Estimates, from a fitted model

# ML-estimated band gap [eV]; ML-estimated highest zone-center phonon frequency [wavenumbers]; ML-estimated average atomic volume [Å³]
Ge<sub>6</sub>LaS<sub>8</sub>: 1.68 350 23
Sr<sub>3</sub>Li<sub>6</sub>Nb<sub>2</sub>O<sub>9.35</sub>N<sub>1.65</sub>: 3.40 880 11.8
Si2.8C0.2N4: 5.43 1300 11.2
Na<sub>10.92</sub>Rb<sub>0.08</sub>La<sub>5</sub>O<sub>16</sub>: 4.21 540 14.9
AsCsLi<sub>2</sub>S<sub>4</sub>: 2.89 480 25
Lu<sub>2</sub>Se<sub>3</sub>: 2.41 200 27
P4<sub>2</sub>/mmc S<sub>0.01</sub>Cr<sub>0.99</sub>O: 1.99 490 10.4
NaPrS<sub>2</sub>: 3.33 250 24
BeCd<sub>2</sub>S<sub>4</sub>Zn: 3.22 530 21
NbS<sub>4</sub>Sb: 1.33 440 22
Cu<sub>3</sub>LiS<sub>4</sub>V: 1.74 490 18.7
ClO<sub>6</sub>Sm<sub>3</sub>Te: 3.90 710 16.5
HfO<sub>3</sub>: 4.99 990 11.4
SrTe<sub>0.8</sub>O<sub>0.2</sub>: 3.10 240 32
CoH<sub>6</sub>O<sub>7</sub>S: 4.04 3500 9.0
KLi<sub>0.8</sub>Ag<sub>1.2</sub>PO<sub>4</sub>: 3.69 1100 13.9
CaGeSe3: 2.04 310 26
Ho<sub>1.96</sub>Mn<sub>0.04</sub>O<sub>3</sub>: 4.85 620 14.7
NaCaN: 1.78 430 16.9
Cs2Hg3Ge2O8: 3.06 820 18.5
LiYCl4: 6.63 300 24
MnNiS<sub>6</sub>Sm<sub>2</sub>: 0.75 360 19.2
Imm2 Ga<sub>4</sub>Se<sub>7</sub>Sr<sub>5</sub>Te<sub>4</sub>: 1.78 280 29
Cs2HgSe1.9S0.1H4O2: 2.33 2200 21
Ni<sub>0.03</sub>Ti<sub>0.97</sub>S<sub>2</sub>: 0.72 370 19.0
Ba<sub>2</sub>MoO<sub>5</sub>: 3.48 870 15.9
Mn<sub>1.12</sub>Tm<sub>0.88</sub>O<sub>3</sub>: 1.20 680 11.7
P-1 B<sub>2</sub>BrO<sub>4</sub>Pr: 5.32 1400 13.9
NdTaN2O: 1.95 850 12.8
AlHI<sub>2</sub>: 4.49 1400 31
F<sub>6</sub>H<sub>2</sub>HfSr<sub>2</sub>: 5.87 1200 13.8
FeSe<sub>0.95</sub>S<sub>0.05</sub>: 0.81 310 19.1